Wherever a method is named below, the value is a machine-learned estimate of what it would give, not a calculation or measurement. Some random noise has been added.

The surrogate hybrid DFT (HSE06) number for the pairing energy (neutral pair from neutral constituents, positive means attraction) of the Se–Pt complex (Se_Ge–Pt_i) in zinc-blende SiGe (alloy in an ordered configuration) is 1.27 eV.
Going by surrogate hybrid DFT (HSE06), the stepwise interstitial binding energy for an extra C atom between lattice sites added to a vacancy with one Be on neighbouring lattice sites in Ge (remark: all defects neutral) should be about 5.0 eV.
The surrogate hybrid DFT (HSE06) functional places the incremental binding energy (separate cluster and interstitial minus the combined complex, all neutral) for the defect in Ge made by adding an interstitial Fe atom to a single Te4V defect at 1.8 eV.
In the surrogate hybrid DFT (HSE06) description of the (Sb<sub>Ge</sub> + Sc<sub>i</sub>) complex in zinc-blende Si<sub>0.5</sub>Ge<sub>0.5</sub> (chemically ordered alloy), the binding energy (positive if they attract) (between neutral defects) is 0.5 eV.
Note on a complex of one vacancy and one Ga and two In on adjoining lattice sites in diamond cubic Si (Fd-3m): total neutral-cluster binding energy with surrogate hybrid DFT (HSE06) is 4.6 eV.
System: Nb on Si's site next to interstitial Au in zinc-blende SiGe (F-43m, an ordered alloy); functional: surrogate hybrid DFT (HSE06); E$_b$ (isolated defects minus complex) for neutral pair from neutral constituents: 1.3 eV.
The surrogate hybrid DFT (HSE06) number for the binding energy of the added interstitial of the complex formed when the Mo_i defect joins the vacancy-dopant cluster N2V in diamond-cubic Ge (Fd-3m) (remark: all defects neutral) is about 3.62 eV.
Method: surrogate hybrid DFT (HSE06); property: binding energy (positive if they attract) (between neutral defects); structure: the Nᵢ-Zn_Si associate in diamond cubic silicon (Fd3̄m, cubic); value: 1.6 eV.
When the NBiV complex in diamond-cubic Ge (Fd-3m) is treated with surrogate hybrid DFT (HSE06), the total neutral-cluster binding energy is 3.5 eV.
For a single Na interstitial attached to the vacancy-dopant cluster N4V in diamond-cubic Ge (Fd-3m), the surrogate hybrid DFT (HSE06) capture energy (drop in energy on adding one neutral interstitial to the neutral cluster) is 3.14 eV.
Question: For the N_i defect held at a vacancy with two Sb on neighbouring lattice sites in elemental silicon, what is the trap binding energy (last interstitial only, all species neutral, positive if trapped) in surrogate hybrid DFT (HSE06)? Answer: 2.8 eV.
Entry for a vacant site bordered by one In and three Mg in substitutional positions in Si (remark: all defects neutral): surrogate hybrid DFT (HSE06) total binding energy = 6.2 eV.
The surrogate hybrid DFT (HSE06) data give the binding energy E_b (positive = bound) for neutral pair from neutral constituents for a Co_i-Ta_Ge pair in Ge as 1.4 eV.
